CuSc2MoO8 in Cmmm by ML-r2SCAN meta-GGA -> modulus of hydrostatic compression 177 GPa
TmDy₂ScSe₆ in R3, #146 by ML-r2SCAN+rVV10 (remark: 4f levels left out) -> predicted volume deformation potential of the minimum direct band gap 1.1 eV
Sr₃Sc₃NbSi₂O₁₄ in P321, #150 by ML-HSE06 hybrid DFT -> optical reflectivity at photon energies below E_g 0.09
Zn₂SnSiAs₄ in I-4, #82, at 300 K by ML-r2SCAN meta-GGA -> lattice thermal conductivity 15 W/m·K
HfTa3Mn4 in P4/mmm by ML-r2SCAN meta-GGA -> longitudinal acoustic velocity 5.2 km s⁻¹
Ba₃Ca₂AlAu₇ in Cmcm, #63 by ML-r2SCAN meta-GGA -> optical reflectivity R at 650 nm 56 %
VRhIrPt in Pmmm, #47 by ML-r2SCAN meta-GGA -> degree of spin polarization of the current 17 %
Ni₆RhPt₅ in Immm, #71 by ML-r2SCAN meta-GGA -> highest plasma frequency ω_p in any direction 6.1 eV
Sr₂PdAu₃Pt₄ in P-4m2, #115 by ML-r2SCAN+rVV10 -> imaginary part of the interband dielectric function at 5 eV 5.3
potassium lead hexanitrocuprate(II) in Fmmm, #69 by ML-r2SCAN meta-GGA -> predicted V(dE_g/dV) 1.7 eV
Ga(TeO₄)H in P-1, #2 by ML-r2SCAN meta-GGA -> maximum longitudinal phonon frequency at the Gamma point 3707 1/cm
cadmium sulphate in Pnma, #62 by ML-r2SCAN+U -> predicted V(dE_g/dV) -4.4 eV
NbHg₆Bi₈Sb₅ in C2/c, #15 by ML-r2SCAN meta-GGA -> N(E_F) with SOC 0.36 per eV per atom
Y13Zr3Ga6Ni6Ru6 in R-3m by ML-r2SCAN meta-GGA -> visible light transmittance of a 10 nm film 22 %
NbCo₂Ni in P4/mmm, #123 by ML-r2SCAN meta-GGA -> real part of the dielectric constant at a wavelength of 633 nm 8
Rh4Zn3Sn in R-3m by ML-r2SCAN meta-GGA -> total DOS at the Fermi energy 0.30 per eV per atom
CaCoGa in P-62m by ML-r2SCAN meta-GGA -> ħω_p,min 2.0 eV
Sc₁₂Si₅S₂₈ in P1, #1 by ML-r2SCAN shifted to the HSE06 gap -> optical constant n at 589 nm 2.8
Sr₃Ag₂Mg₂P₄ in P-3m1, #164 by ML-HSE06 hybrid DFT -> predicted band gap in the presence of spin-orbit coupling 1.1 eV
Y₃Cu₄Ge₂ in P-62m, #189 by ML-r2SCAN meta-GGA -> absorption cross section per particle volume (C_abs/V) for a small sphere immersed in water, 700 to 1350 nm 6.9 μm²/μm³
C₈H₂₀BiCuI₅N in P-1, #2 by ML-r2SCAN + spin-orbit coupling -> E_g (r2SCAN+SOC) 1.6 eV
BaMn₃S₄ in P2₁/m, #11 by ML-r2SCAN+rVV10 -> θ_D 268 K
PrZn₁₄Sb₃Pt₁₈ in R3, #146 by ML-r2SCAN meta-GGA -> imaginary part of the interband dielectric function at 0.5 eV 91
Ni₅Zn₃Ga₂ in R-3m, #166 by ML-r2SCAN meta-GGA -> universal elastic anisotropy index 11
Cu₅Si₂S₂ in Cmce, #64 by ML-r2SCAN meta-GGA -> Fermi-level spin polarization magnitude 3 %
BaGa₃O₈ in P-1, #2 by ML-r2SCAN+U and HSE06 -> IR intensity of the most intense mode 892 km/mol
Ti₂Cu₂Ga₃ in R-3m, #166 by ML-r2SCAN meta-GGA -> elastic tensor component C44 52 GPa
CsAsF4 in P21 by ML-r2SCAN meta-GGA -> maximum longitudinal phonon frequency at the Gamma point 644 1/cm
LaY2In6 in P6/mmm by ML-r2SCAN meta-GGA -> imaginary part of the interband dielectric function at 1.5 eV 30
Zn₆Ag₃As₇S₂₁ in R-3, #148 by ML-GW (G0W0 from r2SCAN) -> predicted min. direct gap 2.8 eV
TmAlGe in Cmcm by ML-r2SCAN meta-GGA -> rms band velocity at the Fermi level 7.4 ×10⁵ m/s
IrCoAl₂ in P-3m1, #164 by ML-r2SCAN meta-GGA -> imaginary part of the interband dielectric function at 3 eV 10